Estimates only: a machine-learned model predicted what each named method would give, and no value below is a calculation or measurement. Some random noise has been added.

The surrogate DFT-r2SCAN number for the impurity-modified work of separation of a film of W(110) on IrO2(100) with Cl at a dose of 9.4e14 cm^-2 at the interface (remark: not checked against measurements) is about 0.16 J/m^2.
Surrogate DFT-HSE06 puts the sequential binding energy (energy with which the preformed neutral cluster holds one further neutral interstitial) for a single Mo interstitial added to a complex of one vacancy and four Si on adjoining lattice sites in diamond-cubic Ge (Fd-3m) at 3.8 eV.
Checked the surrogate DFT-HSE06 complex binding energy (neutral pair from neutral constituents, > 0 is attractive) for a Na interstitial defect paired with a Bi dopant on a F site in cubic calcium fluoride and got 4.19 eV.
Surrogate DFT-HSE06 predicts the binding energy of the complex for neutral defects (positive if bound) for a vacancy of N next to interstitial Co in Si2N2O (Cmc21) to be 5.21 eV.
Next is substitutional Be on the Zn site paired with an interstitial Zr atom (Be_Zn–Zrᵢ) in B4 ZnO, where surrogate DFT-HSE06 puts the complex binding energy (neutral pair from neutral constituents, positive = bound) at 0.4 eV.
Our surrogate DFT-r2SCAN estimate of the interface segregation energy (lowest-energy interface site minus semiconductor bulk site) for one Pd atom in an interstitial position at the interface of a-Al2Si2O7 on Ge(001) (remark: an idealized interface; a learned potential made the glass) is about -1.2 eV.
When a single C interstitial sitting between the a-Al0.8Y0.2O1.5 film and the Ge(001) surface (remark: an idealized interface; a learned potential made the glass) is treated with surrogate DFT-r2SCAN, the dopant segregation energy (best interface site relative to the semiconductor interior, negative if the interface is preferred) is -1.40 eV.
Applied to the Zn(0001)/AlF3(11-20) interface with H impurities at 1.2e15 cm⁻² (remark: this method failed a lab check: a work of adhesion's change between two substrates), surrogate r2SCAN+rVV10 gives the relaxed interfacial work of separation as 0.2 J/m^2.
For the total cluster binding energy for the TeMgV cluster in α-Ge (remark: all defects neutral), the surrogate DFT-HSE06 value is 4.38 eV.
For a system consisting of an extra H atom between lattice sites at the interface of Si(110) with an overlayer of MoN (remark: an idealized interface), the surrogate DFT-r2SCAN interfacial segregation energy is -1.8 eV.
The surrogate DFT-r2SCAN number for the film-substrate work of separation (including relaxation, with the impurity remaining on the surface where it is more stable) of the Pd(111)/ZnWO4(010) junction incorporating 0.60 ML of O (remark: not checked against measurements) is 0.1 J/m^2.
Evaluating the segregation energy (energy change on moving the dopant from inside the semiconductor to its most stable interface site) for substitutional Al at the interface of SiGe(001) with an overlayer of a-Ti0.8Si0.2O2 (remark: an idealized interface; a learned potential made the glass) with surrogate DFT-r2SCAN gives -1.2 eV.
The short answer is that the surrogate DFT-r2SCAN interface segregation energy (lowest-energy interface site minus semiconductor bulk site) for P on the Si sublattice at the interface of Pd2Ga on Si(110) (remark: an idealized interface) is -1.0 eV.
The surrogate DFT-r2SCAN value of the relaxed adhesion energy (work per area to split the interface, minimized over which surface keeps the impurity) for the interface between Al(001) and ReB2(10-10) containing 1.1e15 Zr atoms per square centimetre (remark: not checked against measurements) is about 3.1 J/m^2.
